Properties predicted by machine learning for real and hypothetical materials (not simulated directly):

With ML-r²SCAN+rVV10, we obtain for P4/mmm NbIr(110) on R-3c AlF3(01-12) (remark: this method failed a lab check) a separation work of 0.86 J/m².

With ML-r²SCAN+rVV10, we obtain for TiO2(110) [P42/mnm] on HfS2(0001) (remark: this method failed a lab check) a separation work of 0.28 J/m².

Calculations on PtSn2(111) on PtS(101) with ML-r²SCAN+rVV10 (remark: this method failed a lab check) yield a separation work of 1.25 J/m².

With ML-r²SCAN+rVV10, we obtain for CuTe(001) on FeGaS2(101) [I-42d] (remark: this method failed a lab check) a separation work of 0.26 J/m².

Calculations on BaNbO3(110) on K2Se3(110) with ML-r²SCAN+rVV10 (remark: this method failed a lab check) yield a separation work of 1.09 J/m².

With ML-r²SCAN+rVV10, we obtain for HfRu(100) on Mg3P2(110) (remark: this method failed a lab check) a separation work of 2.72 J/m².

Calculations on Pd(111) on Sb2TeSe2(0001) with ML-r²SCAN+rVV10 (remark: this method failed a lab check) yield a separation work of 1.61 J/m².

With ML-r²SCAN+rVV10, we obtain for ZrNi3(10-10) on BaHfP2(001) [P4/nmm] (remark: this method failed a lab check) a separation work of 2.05 J/m².

With ML-r²SCAN+rVV10, we obtain for Fd-3m MgIn2S4(100) on Pm-3m BaSnO3(100) (remark: this method failed a lab check) a separation work of 1.01 J/m².

With ML-r²SCAN+rVV10, we obtain for PdAs2(100) on GaSb(110) (remark: this method failed a lab check) a separation work of 0.98 J/m².

With ML-r²SCAN+rVV10, we obtain for YRh2(100) on Pb2ZrTiO6(110) [perovskite (100)] (remark: this method failed a lab check) a separation work of 2.71 J/m².

With ML-r²SCAN+rVV10, we obtain for Fd-3m ZnGa2O4(111) on P6/mmm TaB2(10-11) (remark: this method failed a lab check) a separation work of 2.22 J/m².

Calculations on P63/mcm Hf5Si3(10-10) on Fd-3m Y2Ti2O7(100) with ML-r²SCAN+rVV10 (remark: this method failed a lab check) yield a separation work of 2.35 J/m².

With ML-r²SCAN+rVV10, we obtain for In(001) on ErMg(100) (remark: this method failed a lab check) a separation work of 2.36 J/m².

With ML-r²SCAN+rVV10, we obtain for Fm-3m CaF2(110) on R-3c Al2O3(01-12) (remark: this method failed a lab check) a separation work of 1.20 J/m².

Calculations on Bi2Te3(0001) on CaF2(110) with ML-r²SCAN+rVV10 (remark: this method failed a lab check) yield a separation work of 0.23 J/m².